Neural-network predictions for possibly hypothetical materials

formula, space group, system, functional, remark, result
NiTi3, P4/mmm, "pair of Ni_Ti and Ti_Ni antisite defects, charge: 0", ML-DFT (r2SCAN), -, formation energy of a close antisite pair 0.86 eV
BaLa9Y2P12, P4/mmm, -, ML-hybrid DFT (HSE06), -, predicted band gap Eg 0.00 eV
CuZn(110) bonded to A-type sesquioxide-type La2O3(0001), -, -, ML-r2SCAN+rVV10 with HSE06 band edges, -, Schottky barrier Φn 2.38 eV
Cs3RbZnPt3, C2/m, -, ML-DFT (r2SCAN), without LO-TO splitting, highest phonon wavenumber at q = 0 (without LO–TO splitting) 243 cm^-1
KIn3O5, C2/m, (401) slab, ML-r2SCAN+rVV10, -, surface formation energy 1.04 J m-2
CsReO4, P-1, -, ML-hybrid DFT (HSE06), -, predicted band gap Eg 5.91 eV
Mg2PN3(100)/4H SiC(0001)A, -, -, ML-r2SCAN+rVV10 with HSE06 band edges, -, valence band lineup (Mg2PN3 measured from SiC) -1.14 eV
Ga2InSbSe4, P1, 300 K, ML-r2SCAN+rVV10, -, κL (isotopically pure) 2.68 W/(m K)